A fitted model's guesses.

| Formula | Space group | System | Method | Remark | Acceptor ionization energy (1-/0) [eV] |
|---|---|---|---|---|---|
| Ce2Si2S7 | P-1 | S on Ce's site | ML-r²SCAN+rVV10 with HSE06 band edges | further charges may be stable | 1.38 |
| Y3NbO7 | Fmmm | interstitial Nb | ML-r²SCAN with HSE06 band edges | further charges may be stable | 3.71 |
| PbFCl-type lanthanum fluorosulfide | - | sulfur-on-fluorine antisite (S_F) | ML-DD-RSH-CAM | further charges may be stable | 1.26 |
| Rh₂HgSe₄ | Fd-3m | nitrogen atom occupying a selenium lattice site (N_Se) | ML-r²SCAN with HSE06 band edges | further charges may be stable | 0.39 |
| GaInAg₂S₄ | I-4 | tin atom occupying an indium lattice site (Sn_In) | ML-DD-RSH-CAM | further charges may be stable | 2.20 |
| HgICl₆ | P2₁ | selenium atom occupying a chlorine lattice site (Se_Cl) | ML-r²SCAN+rVV10 with HSE06 band edges | further charges may be stable | 1.49 |
| schafarzikite-type MgSb₂O₄ | - | lithium atom occupying a magnesium lattice site (Li_Mg) | ML-r²SCAN with HSE06 band edges | further charges may be stable | 0.76 |
| magnesium gallate (MgGa₂O₄) | P4₁22 | nickel atom occupying a gallium lattice site (Ni_Ga) | ML-r²SCAN with HSE06 band edges | further charges may be stable | 2.53 |
| Ti₂MnO₅ | Cmcm | oxygen vacancy (V_O) | ML-DD-RSH-CAM | further charges may be stable | 3.44 |
| Bi₆HfO₁₆P₂ | C2 | niobium atom occupying a hafnium lattice site (Nb_Hf) | ML-hybrid DFT (HSE06) | further charges may be stable | 3.86 |
| Zn₈Na₇GeAs₉ | P2₁/m | arsenic vacancy (V_As) | ML-r²SCAN with HSE06 band edges | further charges may be stable | 0.59 |
| SnCaS₃ | Pnma | cobalt atom occupying a tin lattice site (Co_Sn) | ML-hybrid DFT (HSE06) | further charges may be stable | 0.58 |
| K₂Zn(H₂P₂O₇)₂·2H₂O | P-1 | lanthanum atom occupying a zinc lattice site (La_Zn) | ML-r²SCAN with HSE06 band edges | further charges may be stable | 5.73 |
| Sn(IO3)4 | P-1 | Ga on Sn's site | ML-r²SCAN+rVV10 with HSE06 band edges | further charges may be stable | 0.84 |
| Cu₂Cr₂SeSO₂ | P-3m1 | copper vacancy (V_Cu) | ML-DD-RSH-CAM | further charges may be stable | 0.10 |
| MnMg₂Se₃ | Imm2 | indium atom occupying a magnesium lattice site (In_Mg) | ML-hybrid DFT (HSE06) | further charges may be stable | 2.67 |
| bismuth trifluoride (BiF₃) | P6₃/m | fluorine self-interstitial (Fᵢ) | ML-hybrid DFT (HSE06) | further charges may be stable | 1.66 |
| strontium orthosilicate (Sr₂SiO₄) | Pnma | silicon self-interstitial (Siᵢ) | ML-hybrid DFT (HSE06) | further charges may be stable | 4.84 |
| scandium oxysulfide (Sc₂O₂S) | P6₃/mmc | magnesium atom occupying a scandium lattice site (Mg_Sc) | ML-r²SCAN with HSE06 band edges | further charges may be stable | 0.14 |
| Tb3CuSiSe7 | P63 | Al on Si's site | ML-r²SCAN with HSE06 band edges | further charges may be stable; 4f levels left out | 0.12 |
| bismuth telluride (Bi₂Te₃) | R-3m | antimony atom occupying a tellurium lattice site (Sb_Te) | ML-r²SCAN+rVV10 with HSE06 band edges | further charges may be stable | 0.00 |
| germanium disulfide (GeS₂) | I4₁/acd | nitrogen atom occupying a sulfur lattice site (N_S) | ML-DD-RSH-CAM | further charges may be stable | 1.81 |
| Mg2SnGeP4 | I-4 | Cr on Sn's site | ML-r²SCAN with HSE06 band edges | further charges may be stable | 1.31 |
| Li2SrCr2Se5 | P4122 | Li vacancy | ML-DD-RSH-CAM | further charges may be stable | 0.22 |
| AlNa₃P₂ | C2 | phosphorus self-interstitial (Pᵢ) | ML-hybrid DFT (HSE06) | further charges may be stable | 1.01 |
| SnMgFe₂S₄ | I222 | magnesium vacancy (V_Mg) | ML-r²SCAN with HSE06 band edges | further charges may be stable | 0.37 |
| Bi₄Ag₃Y₃ | I-43d | silver-on-yttrium antisite (Ag_Y) | ML-r²SCAN+rVV10 with HSE06 band edges | further charges may be stable | 0.00 |
| Be₂Si₂AsP₃ | C2 | germanium atom occupying an arsenic lattice site (Ge_As) | ML-r²SCAN with HSE06 band edges | further charges may be stable | 0.55 |
| GeSe2 | P21/c | Bi on Se's site | ML-r²SCAN+rVV10 with HSE06 band edges | further charges may be stable | 1.50 |
| yttrium niobate (YNbO₄) | C2/c | yttrium vacancy (V_Y) | ML-hybrid DFT (HSE06) | further charges may be stable | 1.37 |
| NbS3 | P-1 | P on S's site | ML-DD-RSH-CAM | further charges may be stable | 0.94 |
| ordered Hf₀.₅Zr₀.₅O₂ | P2₁ | nitrogen atom occupying an oxygen lattice site (N_O) | ML-hybrid DFT (HSE06) | further charges may be stable | 2.21 |